Rough figures, taken from calculations and perturbed at random

crystal  space group  system  method  remark  result
m-HfO2  -  sulfur-magnesium pair (SO–MgHf)  approximate HSE06  -  transition level (0/2-) above Ev 2.39 eV
AlN  -  vacancy-carbon pair (VAl–CN)  approximate HSE06  C_N–v_Al(-4) may not be converged; C_N–v_Al can rearrange into a lower defect  transition level (3-/4-) above Ev 4.29 eV
β-Ga2O3  C2/m  Li on Ga's site next to Ti on Ga's site  approximate HSE06  -  donor level (+/0) above Ev 1.45 eV
α-quartz SiO2  P3221  S on O's site next to interstitial F  approximate HSE06  -  acceptor level (0/-) above Ev 3.67 eV
ordered Hf0.5Zr0.5O2  Pc  tungsten-lanthanum pair (WHf–LaZr), compositionally ordered alloy  approximate HSE06  -  double acceptor level (-/2-) above Ev 4.23 eV